Estimates, from a fitted model

UTlS2 sample notes — ML-estimated formation enthalpy should be -1.44 eV/atom.
LiUH3SO8 sample notes — ML-estimated volume per atom should be 11.82 Å³.